Ti2MoN4 (Cm), (100) surface; an ML model of the study of adsorption in HSE06+D4 (starting from r2SCAN+rVV10's structures); CO adsorption energy (HSE06+D4) -1.26 eV
Os(10-10) contact to monolayer PtSe2; ML-r2SCAN+rVV10; unrelaxed W_sep 2.44 J/m2
In2TeSe4 (I4/m), As on Te's site; an ML model of the study of a defect (r2SCAN+rVV10, against HSE06's band edges) (remark: further charges may be stable); ΔEf of the defect at midgap under optimal growth conditions for its formation 1.04 eV
tantalum chromium tungsten sulfide Ta4CrWS12 (Pmmm); ML-r2SCAN+rVV10; estimated electronic band gap 0.00 eV
Cu4S3Cl (Pmn2_1); ML-DFT (r2SCAN); electrical resistivity at 300 K 52 μΩ cm
calcium hafnium oxide Ca2HfO4 (P31m); ML-DFT (r2SCAN); low-frequency dielectric constant 15.4
Ni3Al4 intermetallic (C2/m), (20-1) surface; an ML model of the study of adsorption in HSE06 (starting from r2SCAN's structures); energy of hydrogen adsorption with the Heyd–Scuseria–Ernzerhof (HSE06) functional -0.53 eV
RaB7S7F51 (Pmc21); ML-r2SCAN+rVV10; E_form -2.50 eV per atom
Ta8Ti3Te5Mo3W (P3m1); ML-r2SCAN+rVV10; estimated electronic band gap 0.00 eV
Aurivillius-phase BBN; ML-hybrid DFT (HSE06); clamped-ion dielectric permittivity ε(∞) 5.56
amorphous Ti50Ni50 oxide; ML-r2SCAN+rVV10 (remark: a learned potential made the glass); mass density 4.63 g cm⁻³
Fm-3m Pt(110) on Pnma YF3(010); ML-r2SCAN+rVV10 with HSE06 band edges (remark: this method failed a lab check); φBn 4.37 eV